# Neural-network predictions for materials that may not exist

[ML-r2SCAN with hybrid band edges] 4H-SiC–a-Ti0.6Tb0.4S1.8 interface (remark: a learned potential made the glass; this method failed a lab check; 4f levels left out): conduction band step from 4H-SiC to Ti0.6Tb0.4S1.8 = -0.10 eV
[ML-DFT-r2SCAN] SnPdFe2(013) surface (space group P21/m, monoclinic): surface energy = 1.25 J m⁻²
[ML-DFT-r2SCAN] Zr3Rh3Ge (space group Cmcm): intraband plasma energy at the r2SCAN level = 3.22 eV
[ML-DFT-HSE06] Li2SiS3(110) surface (space group Cmc21, orthorhombic), from the bulk band edges: VBM depth below vacuum = 6.80 eV
[ML-DFT-r2SCAN] rhodium metal (space group P63/mmc, hexagonal), dilute solid solution of platinum: enthalpy of solution from the pure element = -0.08 eV
[ML-r2SCAN+rVV10 with HSE06 band edges] trigonal MgBr2 (0001)/cubic CeO2 (110): valence band step from CeO2 to MgBr2 = -1.97 eV
[ML-r2SCAN+rVV10] two-layer MoMnTeO6 slab (remark: this method failed a lab check): reversible work of separation per unit interface area = 0.541 J m⁻²
[ML-DFT-r2SCAN] NiLa2As2 (space group P63/mmc, hexagonal): plasma frequency = 1.36 eV